Predictions of a model fitted to DFT for known or invented materials:

At the ML-r2SCAN+U and HSE06 level, NaDyNiWO6 (#4) shows a size of hydrostatic d of 2.6 pC/N.
At the ML-r2SCAN+rVV10 and r2SCAN level, Na3TeAs2Se5 (#215) shows a size of hydrostatic d of 0.8 pC/N.
According to ML-r2SCAN+rVV10 and r2SCAN, MgAl2Zn4Se4O4 (#215) has a size of hydrostatic d of 0.1 pC/N.
According to ML-r2SCAN+rVV10 and r2SCAN, Al4InGa2P5N2 (#46) has a size of hydrostatic d of 0.5 pC/N.
According to ML-r2SCAN, Al2SiSe (#122) has a size of hydrostatic d of 0.0 pC/N.
At the ML-r2SCAN level, BaSiTeO6 (#149) shows a size of hydrostatic d of 0.0 pC/N.
According to ML-r2SCAN, Na3BI6 (#1) has a size of hydrostatic d of 4.3 pC/N.
At the ML-r2SCAN level, TlMg2GaO6 (#146) shows a size of hydrostatic d of 2.1 pC/N.
At the ML-r2SCAN+U and HSE06 level, MgCrSF5 (#1) shows a size of hydrostatic d of 4.2 pC/N.
At the ML-r2SCAN+U and HSE06 level, Sr2SbGaO5 (#46) shows a size of hydrostatic d of 2.2 pC/N.
At the ML-r2SCAN+U and HSE06 level, Pb2FeGe2O7 (#113) shows a size of hydrostatic d of 0.2 pC/N.
At the ML-r2SCAN level, BaCrTe2O7 (#40) shows a size of hydrostatic d of 5.1 pC/N.
According to ML-r2SCAN, BaCoFe2O7 (Ama2) has a size of hydrostatic d of 2.7 pC/N.
According to ML-r2SCAN+U and HSE06, Li2ZnSiO4 (#33) has a size of hydrostatic d of 0.6 pC/N.
At the ML-r2SCAN level, CsPbIO6 (#182) shows a size of hydrostatic d of 0.0 pC/N.
At the ML-r2SCAN+rVV10 and r2SCAN level, MgBAlTe3Se (#1) shows a size of hydrostatic d of 1.1 pC/N.